Values estimated by a neural network for known or invented materials:

| Crystal | Symmetry | Method | Smallest principal value of unscreened ħω_p [eV] |
|---|---|---|---|
| Pt1 Se2 Te1 Y4 | P2/m | ML-r2SCAN+rVV10 | 2.39 |
| Na2 Zn3 | R-3m | ML-r2SCAN+rVV10 | 3.95 |